1. GeO6SrW (P312, #149), oxygen-site chlorine: ML-HSE06 (remark: further charges may be stable) trap level Et − Ev (+/0) 3.4 eV
2. Ga3Ge6La3Ni2Zn (F-43m, #216): ML-r²SCAN shear modulus μ 37 GPa
3. MgH2S2O8 (P21/c): ML-HSE06 estimated energy band gap 8.1 eV
4. fcc Pt(111)/orthorhombic W2C(010) junction: ML-r2SCAN+rVV10 (remark: this method failed a lab check) interface separation energy 5.2 J m-2
5. a-Al24.8Mg7.6Si7.6O60: ML-r²SCAN (remark: a learned potential made the glass) low-frequency dielectric constant 8
6. Li2Sc2Te6Zr (P-31m, #162): ML-r²SCAN electron band mass 0.7 m₀
7. a-In33Si3.1Sn2.7O61.2: ML-r²SCAN (remark: a learned potential made the glass) low-frequency dielectric constant 15
8. monolayer SnS on NiSi2(111): ML-r2SCAN+rVV10 unrelaxed W_sep 0.9 J m-2